trigonal V2Zn4O9 [P-3c1, No. 165]; ML-r²SCAN; electronic permittivity by r2SCAN 6.2
rhombohedral MgRb2Sb4O12 [R-3, No. 148]; ML-r²SCAN; electronic permittivity 3.1
monoclinic Sn6Cu3Pt8Zr7Ta3Li4Sb4 [P2, No. 3]; ML-r²SCAN; electronic permittivity by r2SCAN 18
tetragonal Co2SrO4 [P42/n, No. 86]; ML-r²SCAN; electronic permittivity 6.3
monoclinic Ag3InSb2O8 [C2/m, No. 12]; ML-HSE; electronic permittivity 4.0
orthorhombic TeO3 (tellurium trioxide) [Pmma, No. 51]; ML-r²SCAN; electronic permittivity by r2SCAN 4.1
SrCaZnN2 [I4mm]; ML-r²SCAN; electronic permittivity 5.8
triclinic Sc6Y2Te3S9 [P-1, No. 2]; ML-HSE; electronic permittivity 7.1
hexagonal FeGaO3 (gallium ferrite) [P63/mmc, No. 194]; ML-HSE; electronic permittivity 4.5
orthorhombic Ti2Pb3Se7 [Pnma, No. 62]; ML-HSE06, on the structure from r2SCAN+rVV10; electronic permittivity in HSE06 13
tetragonal FeK3H5 [I4/mcm, No. 140]; ML-HSE; electronic permittivity 2.8
tetragonal Ga2ZnSiN4 [I-42m, No. 121]; ML-r²SCAN; electronic permittivity by r2SCAN 5.1
monoclinic SrP2O4 [C2, No. 5]; ML-r2SCAN and r2SCAN+rVV10; electronic permittivity 2.9
hexagonal AgCa16Ge3SbP6 [P63/mmc, No. 194]; ML-HSE; electronic permittivity 10
orthorhombic BiAsO3 [Pnn2, No. 34]; ML-r²SCAN; electronic permittivity 4.8
rhombohedral AgTaO3 (silver tantalate) [R-3, No. 148]; ML-r2SCANh; electronic permittivity 4.4